a-SiBN:H (33 at.% Si, 34 at.% B, 14 at.% N and 19 at.% H, ρ = 2.162 g/cm³) by ML-r2SCAN+rVV10 (remark: a learned potential made the glass) -> modulus of elasticity 122 GPa
FeHfZrB metallic glass (atomic ratio Fe:Hf:Zr:B = 49:17:14:20) by ML-r2SCAN (remark: a learned potential made the glass; the modulus is about 15% above a fully relaxed glass's) -> modulus of elasticity 129 GPa
amorphous Fe69Ti31 oxide by ML-r2SCAN+rVV10 (remark: a learned potential made the glass) -> modulus of elasticity 108 GPa
amorphous Si58Al36Ti6 oxide by ML-r2SCAN+rVV10 (remark: a learned potential made the glass) -> modulus of elasticity 81 GPa
amorphous Hf89Bi6Al5 oxynitride with 47% N by ML-r2SCAN+rVV10 (remark: a learned potential made the glass) -> modulus of elasticity 158 GPa
a-Al–Ti–O (33 at.% Al, 5.8 at.% Ti and 61.2 at.% O) by ML-r2SCAN+rVV10 (remark: a learned potential made the glass) -> modulus of elasticity 158 GPa
a-GeSbSe (atomic ratio Ge:Sb:Se = 39:24:37) by ML-r2SCAN+rVV10 (remark: a learned potential made the glass) -> modulus of elasticity 33 GPa
a-In–Ga–Zn–O (16.9 at.% In, 14.3 at.% Ga, 11 at.% Zn and 57.8 at.% O) by ML-r2SCAN+rVV10 (remark: a learned potential made the glass) -> modulus of elasticity 105 GPa
amorphous S30Se70 by ML-r2SCAN+rVV10 (remark: a learned potential made the glass) -> modulus of elasticity 11 GPa
amorphous Ge31W29Sn27Zn13 oxide by ML-r2SCAN+rVV10 (remark: a learned potential made the glass) -> modulus of elasticity 61 GPa
amorphous Zn73Mg27 oxide by ML-r2SCAN+rVV10 (remark: a learned potential made the glass) -> modulus of elasticity 94 GPa
a-Sn–Si–Zn–In–O (19.8 at.% Sn, 7.2 at.% Si, 6.8 at.% Zn, 2.2 at.% In and 64 at.% O) by ML-r2SCAN+rVV10 (remark: a learned potential made the glass) -> modulus of elasticity 106 GPa
FeNiGaB metallic glass (atomic ratio Fe:Ni:Ga:B = 43:29:11:17) by ML-r2SCAN (remark: a learned potential made the glass; the modulus is about 15% above a fully relaxed glass's) -> modulus of elasticity 140 GPa
a-AsSbPTe (atomic ratio As:Sb:P:Te = 9:53:6:32) by ML-r2SCAN+rVV10 (remark: a learned potential made the glass) -> modulus of elasticity 26 GPa
a-Si–B–Al–Li–O (23.4 at.% Si, 6.8 at.% B, 4 at.% Al, 1.8 at.% Li and 64 at.% O) by ML-r2SCAN+rVV10 (remark: a learned potential made the glass) -> modulus of elasticity 59 GPa
Sc$_{7}$ZrB$_{2}$ metallic glass by ML-r2SCAN (remark: a learned potential made the glass; the modulus is about 15% above a fully relaxed glass's) -> modulus of elasticity 65 GPa
a-SiTeSe (atomic ratio Si:Te:Se = 49:27:24) by ML-r2SCAN+rVV10 (remark: a learned potential made the glass) -> modulus of elasticity 29 GPa
a-BaAsTeSe (atomic ratio Ba:As:Te:Se = 6:17:49:28) by ML-r2SCAN+rVV10 (remark: a learned potential made the glass) -> modulus of elasticity 19 GPa
amorphous Si53H25N22 at 2.088 g/cm³ by ML-r2SCAN+rVV10 (remark: a learned potential made the glass) -> modulus of elasticity 87 GPa
amorphous Nb68P32 oxide by ML-r2SCAN+rVV10 (remark: a learned potential made the glass) -> modulus of elasticity 59 GPa
a-Nb–Ti–O (27.6 at.% Nb, 1.1 at.% Ti and 71.3 at.% O) by ML-r2SCAN+rVV10 (remark: a learned potential made the glass) -> modulus of elasticity 65 GPa
amorphous Ge10Sb85Se5 by ML-r2SCAN+rVV10 (remark: a learned potential made the glass) -> modulus of elasticity 32 GPa
amorphous Fe70B16P8Co6 by ML-r2SCAN (remark: a learned potential made the glass; the modulus is about 15% above a fully relaxed glass's) -> modulus of elasticity 167 GPa
amorphous Ge16Se73S11 by ML-r2SCAN+rVV10 (remark: a learned potential made the glass) -> modulus of elasticity 12 GPa